Surrogate-model predictions

Q: What does surrogate r2SCAN+rVV10 give for a tetragonal FeNi(100)/tetragonal Pt₂Si(100) junction?
A: The separation work is 3.49 J/m2.

Task: estimate the surrogate r2SCAN+rVV10 result for a hexagonal Nb₂GaC(0001)/hexagonal Hf₅Al₃N(0001) junction.
Answer: separation work 4.74 J/m2